# Neural-network predictions for possibly hypothetical materials (not simulated directly)

a-Be$_{0.6}$Y$_{0.4}$O$_{1.2}$ on a 4H-SiC substrate / ML-r2SCAN with hybrid band edges (remark: a learned potential made the glass; this method failed a lab check) / conduction band offset (Be$_{0.6}$Y$_{0.4}$O$_{1.2}$ relative to 4H-SiC) 1.02 eV
Cr(110)/YVO$_{4}$(110) interface / ML-r2SCAN+rVV10 with HSE06 band edges / electron Schottky barrier 0.36 eV
Sb$_{4}$SrAl (space group P2$_{1}$/m, #11) / ML-DFT-r2SCAN / bulk modulus 36.5 GPa
half-Heusler GdAuPb / ML-DFT-r2SCAN / plasma frequency 0.69 eV
Ba$_{4}$RhAgZn$_{2}$ (space group P$\bar{6}$m2, #187) / ML-r2SCAN+rVV10 / bulk modulus 17.2 GPa
SrMoO$_{4}$ (101) (space group I4$_{1}$/a, #88), from the bulk band edges / ML-DFT-r2SCAN / ionization energy 6.19 eV
BaVBWO$_{8}$ (space group P3$_{2}$21, #154), Si$_\text{B}$ center / ML-DFT-HSE06 (remark: further charges may be stable) / ε(0/-) − E$_{v}$ 4.50 eV
Ga$_{2}$Ge (space group Fd$\bar{3}$m, #227), neutral V$_\text{Ge}$ center, Ge-rich regime / ML-r2SCAN+rVV10 / formation energy 0.63 eV
LaAs (space group Fm-3m), (100) surface / ML-DFT-PBEsol / electron work function 3.79 eV
MoO2 (space group P42/mnm), O migration by the vacancy mechanism, path: the easiest / ML-r2SCAN+U on a learned potential's paths / diffusion energy barrier 1.21 eV
Rb2CsScF6 (space group I4/m), (001) surface, from the bulk band edges / ML-DFT-r2SCAN / ionization energy 6.91 eV
Ti$_{4}$Zn$_{7}$Ge$_{5}$Ru$_{9}$ (space group P$\bar{3}$, #147) / ML-DFT-r2SCAN / plasma frequency 1.99 eV
amorphous 68.4SnO$_{2}$·18.4Al$_{2}$O$_{3}$·13.2In$_{2}$O$_{3}$ / ML-r2SCAN+rVV10 (remark: a learned potential made the glass) / modulus of elasticity in tension 134 GPa
Ga$_{4}$SnGe$_{3}$S$_{8}$ (space group C2, #5) / ML-r2SCAN and r2SCAN+rVV10 / static dielectric constant κ 17.2
cubic LaH$_{2}$(110)/Ruddlesden-Popper Ba$_{2}$ZrS$_{4}$(101), fit 3 / ML-r2SCAN+rVV10 (remark: this method failed a lab check) / work of separation W$_{sep}$ 1.19 J/m²
K3UI2Cl4 (space group Cm) / ML-r2SCAN+U / m$_{h}$ 28.2 m_e